Machine-learning estimates, not calculations

[surrogate hybrid DFT (HSE06)] tetragonal ZrO2 [P42/nmc], chlorine diffusing interstitially, q = +3: migration barrier = 1.66 eV